Output of a DFT surrogate for materials that may not exist:

According to ML-r2SCAN+rVV10, Zn2ScAlS5 [R3m, #160] (temperature: 300) has an isotope-pure κph at T = 300 K, averaged over directions (BTE, r2SCAN) of 10.2 W m-1 K-1. According to ML-r2SCAN+rVV10, melt-quenched amorphous Al64H32N4 (ρ = 1.725 g/cm³) (remark: a learned potential made the glass) has a ΔE_form of -0.09 eV per atom.